a-Zr0.54Ta0.24Ti0.17Cu0.05 by ML-DFT (r2SCAN) (remark: a learned potential made the glass) => mass density (ρ) 8.40 g/cc